Surrogate-model predictions

{"compound": "ScPt(110)/MoP(10-10) stack", "method": "surrogate r2SCAN+rVV10", "W_sep [J m-2]": 3.1}
{"compound": "InTe(111)/CaF2(111) stack", "method": "surrogate r2SCAN+rVV10", "remark": "this method failed a lab check: work of separation", "W_sep [J m-2]": 0.2}